Approximate values from a learned model for possibly hypothetical materials:

Within ML-TASK, Hf3SiPb3SeO16 in Cc is found to have a predicted band gap of 3.17 eV.
Within ML-r2SCAN, Ba2AuIn4Y3 in P-4m2 is found to have a predicted band gap of 0.00 eV.
CuSe2O7 in P2_1 was studied in ML-r2SCAN+U+rVV10, where its predicted band gap equals 2.19 eV.
Within ML-r2SCAN, Mg3BeMo2N6 in R3m is found to have a predicted band gap of 0.11 eV.